Predictions of a model fitted to DFT for real and hypothetical materials:

* PdIrY$_4$Ge$_2$ [P-6m2, hexagonal]: ML-r2SCAN cohesive energy including spin-orbit coupling 5.2 eV atom⁻¹
* NpPdU [P-62m]: ML-r2SCAN cohesive energy including spin-orbit coupling 4.8 eV atom⁻¹
* UIrSi3 [I4mm]: ML-r2SCAN cohesive energy including spin-orbit coupling 5.7 eV atom⁻¹
* Au$_4$CoHf [F-43m, cubic]: ML-r2SCAN cohesive energy including spin-orbit coupling 4.3 eV atom⁻¹
* TlC$_4$O$_2$Cl$_2$ [P-1, triclinic]: ML-r2SCAN cohesive energy including spin-orbit coupling 5.0 eV atom⁻¹
* GaAuSc$_2$ [P4/mmm, tetragonal]: ML-r2SCAN cohesive energy including spin-orbit coupling 4.4 eV atom⁻¹
* Y$_4$Pt$_2$Ge$_4$Bi [C2/m, monoclinic]: ML-r2SCAN cohesive energy including spin-orbit coupling 4.9 eV atom⁻¹
* CoZnO$_3$ [P-1, triclinic]: ML-r2SCAN cohesive energy including spin-orbit coupling 4.2 eV atom⁻¹
* In$_2$Pt$_9$Sc [P4/mmm, tetragonal]: ML-r2SCAN cohesive energy including spin-orbit coupling 5.2 eV atom⁻¹
* SnMn$_{15}$Ge$_2$Sb$_6$ [P-31m, trigonal]: ML-r2SCAN cohesive energy including spin-orbit coupling 3.2 eV atom⁻¹
* AlTaTiC [P-3m1, trigonal]: ML-r2SCAN cohesive energy including spin-orbit coupling 6.6 eV atom⁻¹
* Pt$_4$Pd$_8$Ni$_4$VSr [R3, rhombohedral]: ML-r2SCAN cohesive energy including spin-orbit coupling 4.5 eV atom⁻¹
* Pt$_5$VTi$_2$ [Ibam, orthorhombic]: ML-r2SCAN cohesive energy including spin-orbit coupling 5.9 eV atom⁻¹
* Bi$_2$YbS$_4$Cl [P4/mmm, tetragonal]: ML-r2SCAN cohesive energy including spin-orbit coupling 3.4 eV atom⁻¹
* Ga$_9$Sr$_3$Sb$_5$P$_6$ [Cmcm, orthorhombic]: ML-r²SCAN+rVV10 cohesive energy including spin-orbit coupling 3.5 eV atom⁻¹
* Sn$_3$Bi$_4$Se$_3$ [Cm, monoclinic]: ML-r²SCAN+rVV10 cohesive energy including spin-orbit coupling 2.7 eV atom⁻¹